Estimates, from a fitted model

# ML-estimated static permittivity; ML-estimated band gap [eV]; ML-estimated formation enthalpy [eV/at.]
TlH is 19.4 2.1 0.23
Li2CdGeS2.8Se1.2 is 8.3 2.9 -1.0
LiAl0.6Co0.4O2 is 10.1 3.1 -2.5
TaBa₂GdO₆ is 38.5 4.6 -3.4
Te₀.₉₉Se₀.₀₁ is 40.1 0.35 -0.02
Ta₄Ba₅S₁₅ is 38.4 1.5 -1.7
Sr₂Ni₀.₉₇Zn₀.₀₃WO₆ is 17.3 3.2 -2.6
Fd-3m Tm2Ru2O7 is 17.3 0.65 -2.5
WNaKO₄ is 5.8 5.2 -2.3
SrZrSi3O9 is 8.0 6.6 -3.4
Ba2Eu2Ge4O13 is 11.3 3.3 -2.7
HgC₃.₉₉O₀.₀₁F₆ is 4.17 3.7 -1.1
LiGeSbPdS₆ is 16.8 1.6 -0.55
Cd₃Sm₆BaSiO₁₅ is 19.2 4.1 -3.1
NbCd₂K₃O₆ is 15.6 3.6 -2.0
I4/m Sr₂ZnW₀.₉₆Mo₀.₀₄O₆ is 24.9 3.5 -2.7
Pbca Ag₂MnCrO₅ is 10.9 1.4 -1.4
Sr3SnO5 is 14.7 4.2 -2.8
YbGdO₃ is 20.8 4.3 -3.8
CaMgGe₂O₆ is 8.8 5.4 -2.6
K2ZnO2 is 8.8 3.7 -1.6
Al₂YS₄ is 12.1 3.2 -1.7
SnMgNd₂O₆ is 17.7 4.8 -3.1
TiBaGe₃O₉ is 12.3 3.9 -2.5